## ZrVAt6 (space group P-31m)
ML-r2SCAN+rVV10 results
enthalpy of formation: -0.7 eV/atom

## Zr6Al6FeGe4Ru (space group P-62m)
ML-r2SCAN meta-GGA results
unscreened plasma frequency: 1.9 eV